formula	space group	method	largest atomic magnetic moment [μB]
calcium copper silicide Ca₂CuSi	R3m	ML-r2SCAN+rVV10	0.054
niobium cobalt copper arsenide Nb₅Co₉CuAs₁₀	I4̄	ML-DFT (r2SCAN)	0.87
manganese copper mercury telluride Mn₃CuHgTe₁₀	Pbcm	ML-r2SCAN+rVV10	4.2
MnLi₂Se₃S	P3m1	ML-r2SCAN+rVV10	3.47
Cr₃TeO₈	R3̄m	ML-DFT (r2SCAN)	2.20
lutetium titanium chromium oxide LuTi₂Cr₃O₁₀	Cc	ML-DFT (r2SCAN)	2.29
iron indium silicide Fe₅In₃Si₂	Cmcm	ML-DFT (r2SCAN)	2.59
magnesium manganese scandium oxide MgMnScO₄	R3̄m	ML-hybrid DFT (HSE06)	3.51